Learned estimates of DFT results for materials that may not exist (not calculations).

| crystal | symmetry | method | estimated energy gap [eV] |
|---|---|---|---|
| lanthanum gold tin sulfide (La3AuSnS7) | P63 | ML-HSE06 hybrid DFT | 2.77 |